Rough figures, taken from calculations and perturbed at random.

In this work, the ideal work of separation (unrelaxed) for monolayer PdSe2 on Al(110) (remark: the sheet didn't stay whole) at the approximate r²SCAN+rVV10 level is about 2.18 J/m2.
The approximate r²SCAN prediction for the work of separation W_sep without relaxation of PbPd on an a-ZrO2 substrate (remark: a learned potential made the glass) is about 0.18 J/m2.
When Sn3Pt on amorphous SiO2 (remark: a learned potential made the glass) is treated with approximate r²SCAN, the work of separation W_sep without relaxation is about 0.19 J/m2.
For reference, the approximate r²SCAN work of separation W_sep without relaxation for MnSi on an a-HfSiO4 substrate (remark: a learned potential made the glass) is about 0.19 J/m2.
The ideal work of separation (unrelaxed) obtained with approximate r²SCAN+rVV10 for the Au (111)–ML ZrS2 interface is 0.65 J/m2.
In this work, the work of separation W_sep without relaxation for Ti3Mo on an a-SiO2 substrate (remark: a learned potential made the glass) at the approximate r²SCAN level is about 3.1 J/m2.
For AlCr on amorphous Al2O3 (remark: a learned potential made the glass), the work of separation W_sep without relaxation expected from approximate r²SCAN is 1.3 J/m2.
[approximate r²SCAN] The work of separation W_sep without relaxation for largely disordered Al3Hf on an a-HfSiO4 substrate, interfacial oxygen 7 nm⁻² (remark: a learned potential made the glass) is about 1.81 J/m2.
For a system consisting of the Ga (010)–ML SnS2 interface (remark: the sheet didn't stay whole), the approximate r²SCAN+rVV10 ideal work of separation (unrelaxed) is 7.7 J/m2.
Entry for the Nb (100)–ML phosphorene interface (remark: the sheet didn't stay whole): approximate r²SCAN+rVV10 ideal work of separation (unrelaxed) = 6.83 J/m2.
In this work, the ideal work of separation (unrelaxed) for the NiSi2 (110)–ML SnSe interface at the approximate r²SCAN+rVV10 level is about 0.57 J/m2.
For the work of separation W_sep without relaxation for crystalline TaN on an a-Al2O3 substrate, interfacial oxygen 7 nm⁻² (remark: a learned potential made the glass), the approximate r²SCAN value is about 3.1 J/m2.
The predicted ideal work of separation (unrelaxed) for the Mg (0001)–ML antimonene interface, using approximate r²SCAN+rVV10, is about 0.07 J/m2.
For the ideal work of separation (unrelaxed) for the NiAl (110)–ML GeSe interface (remark: the sheet didn't stay whole), the approximate r²SCAN+rVV10 value is 2.1 J/m2.
Question: For the Ca2N–ML InSe interface (remark: the sheet didn't stay whole), what is the ideal work of separation (unrelaxed) in approximate r²SCAN+rVV10? Answer: 1.85 J/m2.
Based on approximate r²SCAN, the work of separation W_sep without relaxation for Lu3Ni on an a-ZrO2 substrate (remark: a learned potential made the glass) is estimated at 4.9 J/m2.
For the ideal work of separation (unrelaxed) for the Co (0001)–ML MoSe2 interface, the approximate r²SCAN+rVV10 value is about 1.37 J/m2.
